Estimates for ideal, clean interfaces

ML-estimated r2SCAN+rVV10 predicts that P6422 TaSi2(10-10) on P42/mnm CoF2(100) (remark: this method failed a lab check: work of separation) has a work per unit area to separate the interface into two free surfaces of 1.95 J m⁻².
ML-estimated r2SCAN+rVV10 predicts that P-6m2 ZrTe(10-11) on Fddd Sc2S3(001) (remark: this method failed a lab check: work of separation) has a work per unit area to separate the interface into two free surfaces of 1.92 J m⁻².